compound; space group; case; theory; remark; formation energy with Fermi level in mid gap [eV]
tetragonal CdZn₃Se₄; P4̄m2; Er_Cd, in the growth that favours it most; ML-r²SCAN+rVV10 with HSE06 band edges; further charges may be stable; 0.8
orthorhombic HgMg₂Te₂Se; Cmc2₁; v_Se, in the growth that favours it most; ML-r²SCAN+rVV10 with HSE06 band edges; further charges may be stable; 1.7
tetragonal Fr₂PtH₄; I4/mmm; v_Pt, in the growth that favours it most; ML-r²SCAN with HSE06 band edges; further charges may be stable; 1.8
orthorhombic InGaAlSb₃; Imm2; Cr_Al, in the growth that favours it most; ML-r²SCAN+rVV10 with HSE06 band edges; further charges may be stable; 1.3